Surrogate-model predictions

When the Rh2P (100)/LaZn (100) interface is calculated with surrogate r2SCAN+rVV10, the ideal work of separation (W_sep) is 4.59 J/m^2.

We ran surrogate r2SCAN+rVV10 on P63/mmc Mg(10-10) on Cmcm CsCuO(100) (remark: this method failed a lab check: work of separation) and found that its ideal work of separation (W_sep) is 0.71 J/m^2.

We ran surrogate r2SCAN+rVV10 on the LuIr2 (110)/MgPd (110) interface and found that its ideal work of separation (W_sep) is 3.11 J/m^2.

We ran surrogate r2SCAN+rVV10 on the bcc W (110)/ZnSb (100) interface (remark: this method failed a lab check: work of separation) and found that its ideal work of separation (W_sep) is 2.58 J/m^2.

When RuAl (110) on top of RuSi (110) is calculated with surrogate r2SCAN+rVV10 (remark: this method has passed no lab check, and failed one on pairs that react), the separation work is 4.42 J/m^2.

We ran surrogate r2SCAN+rVV10 on the Ru5Si3 (010)/TcP3 (100) interface (remark: this method failed a lab check: work of separation) and found that its ideal work of separation (W_sep) is 3.41 J/m^2.

We ran surrogate r2SCAN+rVV10 on the Mo3Al2C (100)/HgCdTe2 (100) [zincblende (110)] interface (remark: this method failed a lab check: work of separation) and found that its ideal work of separation (W_sep) is 1.81 J/m^2.

When Fm-3m Pt(110) on P4/mmm CoPt(001) is calculated with surrogate r2SCAN+rVV10, the ideal work of separation (W_sep) is 4.96 J/m^2.

When Pm-3m NiAl(110) on Cmcm CaTi2O4(001) is calculated with surrogate r2SCAN+rVV10, the ideal work of separation (W_sep) is 1.77 J/m^2.

We ran surrogate r2SCAN+rVV10 on the VIr3 (110)/Nb3Au (100) interface and found that its ideal work of separation (W_sep) is 5.86 J/m^2.

We ran surrogate r2SCAN+rVV10 on the FeNi3 (111)/LuPd (111) interface and found that its ideal work of separation (W_sep) is 3.4 J/m^2.

When the InN (0001)B/AgBr (111) interface is calculated with surrogate r2SCAN+rVV10, the ideal work of separation (W_sep) is 1.17 J/m^2.

When P4/mmm SrNb4O6(001) on C2/m CuAl(11-2) is calculated with surrogate r2SCAN+rVV10, the ideal work of separation (W_sep) is 1.32 J/m^2.

We ran surrogate r2SCAN+rVV10 on the Mg2GeO4 (110)/MoSe2 (0001) interface and found that its ideal work of separation (W_sep) is 0.39 J/m^2.

We ran surrogate r2SCAN+rVV10 on Ti (0001) on top of Al-terminated V2AlC (0001) (remark: this method has passed no lab check, and failed one on pairs that react) and found that its separation work is 4.18 J/m^2.

We ran surrogate r2SCAN+rVV10 on the PdCoO2 (0001)/LiPb (01-12) interface and found that its ideal work of separation (W_sep) is 3.12 J/m^2.